Estimates for ideal, clean interfaces

## Ga2O3(0001) (corundum structure)/RuAl(110) interface
surrogate r2SCAN+rVV10 results
remark: this method failed a lab check: a work of adhesion's change between two substrates
ideal work of separation (W_sep): 1.57 J m-2

## NbGa3(101) grown on BeS(110)
surrogate r2SCAN+rVV10 results
remark: this method failed a lab check: work of separation
separation work: 1.12 J m-2

## Ga(100) grown on Rh(100)
surrogate r2SCAN+rVV10 results
separation work: 4.47 J m-2

## MgAu(110) grown on tetragonal ZrO2(001)
surrogate r2SCAN+rVV10 results
remark: this method failed a lab check: work of separation
separation work: 1.09 J m-2

## Fm-3m LiCl(100) on I4/mmm CaO2(001)
surrogate r2SCAN+rVV10 results
separation work: 0.28 J m-2

## V2GaC(0001) grown on TaGe2(0001)
surrogate r2SCAN+rVV10 results
separation work: 5.41 J m-2

## Pm-3m ScAl3(100) on R-3m AgScO2(01-12)
surrogate r2SCAN+rVV10 results
remark: this method failed a lab check: work of separation
separation work: 2.11 J m-2

## I41/amd Sn(110) on Pnma SrCaGe(001)
surrogate r2SCAN+rVV10 results
remark: this method failed a lab check: work of separation
separation work: 1.48 J m-2

## ZrSi2(001) grown on cubic ZnS(110)
surrogate r2SCAN+rVV10 results
remark: this method failed a lab check: work of separation
separation work: 0.92 J m-2

## TiN(100) grown on YPo(100)
surrogate r2SCAN+rVV10 results
separation work: 0.75 J m-2

## R-3c AlF3(01-12) on P21/m HfS3(001)
surrogate r2SCAN+rVV10 results
separation work: 0.18 J m-2

## R-3m Pt2Te3(0001) on P63/mmc NiAs(10-10)
surrogate r2SCAN+rVV10 results
separation work: 0.53 J m-2

## TiC(100) grown on tetragonal GeO2(100)
surrogate r2SCAN+rVV10 results
remark: this method failed a lab check: work of separation
separation work: 0.53 J m-2

## AgBr(110) grown on Ca2Ta2O7(110)
surrogate r2SCAN+rVV10 results
separation work: 0.42 J m-2

## YAg(100) grown on SiO2(001) (P4_12_12)
surrogate r2SCAN+rVV10 results
remark: this method failed a lab check: work of separation
separation work: 3.41 J m-2

## Pnma PbCl2(100) on Pnma GaO2H(100)
surrogate r2SCAN+rVV10 results
separation work: 0.43 J m-2

## PrMg(110) grown on hexagonal BN(0001)
surrogate r2SCAN+rVV10 results
remark: this method failed a lab check: work of separation
separation work: 0.31 J m-2

## wurtzite CuI(10-10) grown on CaCd2Sb2(10-11)
surrogate r2SCAN+rVV10 results
separation work: 0.41 J m-2

## RbI(100) grown on RbGeI3(100)
surrogate r2SCAN+rVV10 results
separation work: 0.15 J m-2

## NbAs(001) grown on PtTe2(0001)
surrogate r2SCAN+rVV10 results
separation work: 2.37 J m-2

## ThO2(110) (fluorite structure)/Cd(0001) interface
surrogate r2SCAN+rVV10 results
remark: this method failed a lab check: a work of adhesion's change between two substrates
ideal work of separation (W_sep): 0.68 J m-2

## Zr5Te4(110) grown on Mo2C(111)
surrogate r2SCAN+rVV10 results
separation work: 2.28 J m-2

## ScSb(100) grown on LuMg(100)
surrogate r2SCAN+rVV10 results
separation work: 1.91 J m-2

## Nb3Te4(10-10) grown on Os(0001)
surrogate r2SCAN+rVV10 results
separation work: 2.25 J m-2

## InAs(110) grown on CdF2(110)
surrogate r2SCAN+rVV10 results
separation work: 0.66 J m-2

## Cr3C2(101) grown on Ge(110)
surrogate r2SCAN+rVV10 results
remark: this method failed a lab check: work of separation
separation work: 2.91 J m-2

## SrHg(100) grown on YI3(0001)
surrogate r2SCAN+rVV10 results
remark: this method failed a lab check: work of separation
separation work: 0.44 J m-2

## TiO2-terminated BaTiO3(001) (cubic perovskite structure)/RuAl(110) interface
surrogate r2SCAN+rVV10 results
remark: this method failed a lab check: a work of adhesion's change between two substrates
ideal work of separation (W_sep): 1.99 J m-2

## P63mc BeO(0001)B on Pm-3m SrMnO3(111)
surrogate r2SCAN+rVV10 results
separation work: 2.01 J m-2

## RuSi(100) grown on TbN(100)
surrogate r2SCAN+rVV10 results
separation work: 2.8 J m-2

## CaCO3(10-14) grown on Ag2BaGeS4(110)
surrogate r2SCAN+rVV10 results
separation work: 0.52 J m-2

## Sb(0001) grown on CoAl2O4(111)
surrogate r2SCAN+rVV10 results
remark: this method failed a lab check: work of separation
separation work: 0.66 J m-2